Surrogate-model predictions

formula, symmetry, system, theory, remark, result
cuprite Cu2O, -, nearest-neighbor pair of a S_O substitution and a P atom occupying a Cu site, estimated HSE06, shallow levels aren't counted, "+1/0 level, VBM-referenced 1.05 eV"
TiC, -, "Ag on the C site paired with a C vacancy, rock-salt", ML-estimated r2SCAN, -, migration barrier 5.46 eV
low quartz (SiO2), -, Al at a site normally held by Si and Re substituting for Si side by side, ML-estimated HSE06, shallow levels aren't counted, +2/+1 level relative to the VBM 1.28 eV
tetragonal SrTiO3, -, Ga_Ti substitutional defect next to one N atom in an interstitial position, estimated HSE06, -, pair binding energy (Ga_Ti(-1) + N_i(+3) → Ga_Ti–N_i(+2)) 0.56 eV
quartz-type GeO2, -, nearest-neighbour pair of Nb substituting for Ge and a single C atom replacing Ge, surrogate HSE06, -, charge-neutral pair binding energy 0.69 eV
diamond cubic Si, Fd-3m, As on Si's site next to interstitial Co, ML-predicted HSE06, -, binding energy for E_F pinned at mid-gap -0.51 eV
4H-SiC, -, substitutional Al on the Si sublattice next to interstitial N, ML-HSE06, shallow levels aren't counted, transition level below conduction band (+1/0) 2.61 eV
β-Ga2O3, -, N on O's site next to P on O's site, surrogate HSE06, shallow levels aren't counted, ε(+4/+2) measured down from the conduction band edge 2.35 eV
zinc-blende InP, -, Na_In substitution next to Nb replacing an In atom, surrogate HSE06, -, binding energy (positive if they attract) (Fermi level at the valence band's top) 0.75 eV
GaN, -, "Cd_Ga–V_Ga complex in charge state -4, wurtzite", ML-estimated HSE06, -, migration barrier 2.26 eV
Ge, Fd-3m, "H hopping via vacancies, diamond-cubic, on Ge's site, paired with a vacancy of Ge, charge +1", surrogate r2SCAN, -, migration energy 1.17 eV
zinc-blende GaP, -, B_i with charge 0, surrogate HSE06, -, hopping barrier for long-range diffusion 0.96 eV
MgO, Fm-3m, substitutional P on the O sublattice beside substitutional C on the Mg sublattice, estimated HSE06, -, pair binding energy for a Fermi level at the conduction band's bottom 1.73 eV
A-type La2O3, -, V_La defect adjacent to a single Fe atom replacing La, ML-predicted HSE06, -, charge-conserving binding energy for Fe_La(0) + v_La(0) → Fe_La–v_La(0) 0.62 eV
θ-Al2O3, -, nearest-neighbor pair of N at an O site and Li on the Al site, ML-estimated HSE06, -, binding energy for E_F pinned at mid-gap -0.61 eV
ZrO2, -, "+2 state of Co in interstitial configuration, tetragonal", surrogate r2SCAN, -, migration barrier 2.27 eV
HfZrO4, Pc, "W on the Hf sublattice immediately neighbouring the V_Zr defect, an ordered alloy", ML-predicted HSE06, -, complex binding energy with E_F at mid-gap 1.95 eV
BN, P63/mmc, "Ru interstitial [+2], hexagonal", ML-r2SCAN, -, diffusion barrier 0.64 eV
anatase TiO2, -, Zr interstitial in the +2 charge state, ML-r2SCAN, -, long-range migration barrier 1.34 eV
Si2N2O, Cmc21, "Ni replacing a Si atom next to an extra, interstitial Fe atom", ML-estimated HSE06, shallow levels aren't counted, depth of the -2/-3 level below the CBM 0.19 eV
C, Fd-3m, "interstitial Y diffusion, diamond-cubic, charge +3", ML-HSE06, -, activation energy for migration 2.71 eV
ZnS, F-43m, "Co migration by the interstitial mechanism, zinc-blende, charge +2", ML-predicted r2SCAN, -, kinetic barrier to long-range diffusion 0.5 eV
YOF, R-3m, "interstitial vanadium diffusion, rhombohedral, q = 0", estimated r2SCAN, -, migration barrier 1.9 eV
zinc-blende GaAs, -, Nb substituting for Ga adjacent to the V_Ga defect, ML-estimated HSE06, shallow levels aren't counted, E_C − ε(-1/-2) 0.31 eV